# Learned estimates of DFT results for known or invented materials

Q: What does ML-HSE06 give for amorphous Si79Sc21 oxynitride with 10% N (remark: a learned potential made the glass)?
A: The predicted band gap including tail states is 4.84 eV.

Q: What does ML-r²SCAN+D3 give for amorphous As28Sb8Te56Se8 (remark: a learned potential made the glass)?
A: The predicted bandgap energy with band tails omitted is 1.01 eV.

Task: estimate the ML-r2SCAN result for TaSiYOxNy glass (Ta:Si:Y = 40:35:25, O:N = 70:30) (remark: a learned potential made the glass).
Answer: predicted band gap including tail states 2.83 eV

Task: estimate the ML-HSE06 result for amorphous Ta43Sb40Y17 oxynitride with 40% N (remark: a learned potential made the glass).
Answer: predicted band gap including tail states 3.00 eV

Task: estimate the ML-r²SCAN+D3 result for Ga0.2Si0.17Se0.43S0.2 glass (remark: a learned potential made the glass).
Answer: predicted bandgap energy with band tails omitted 2.19 eV

Q: What does ML-HSE06 give for amorphous Si48Sc29Sr23 oxynitride with 22% N (remark: a learned potential made the glass)?
A: The predicted band gap including tail states is 4.34 eV.

Q: What does ML-HSE06 give for Ge0.24Sb0.23Te0.11Se0.42 glass (remark: a learned potential made the glass)?
A: The predicted bandgap energy with band tails omitted is 1.63 eV.

Task: estimate the ML-HSE06 result for Si0.62Y0.21Al0.17O1.81 glass (remark: a learned potential made the glass).
Answer: predicted band gap including tail states 5.83 eV